Estimated by a model fitted to DFT

orthorhombic Nb$_5$B$_6$(010)/hexagonal TiB$_2$(10$\bar{1}$1) / surrogate r²SCAN+rVV10 / work of separation (WoS) 4.25 J/m²
cubic HfRu(111)/hexagonal TaSi$_2$(0001) / surrogate r²SCAN+rVV10 / work of separation (WoS) 5.06 J/m²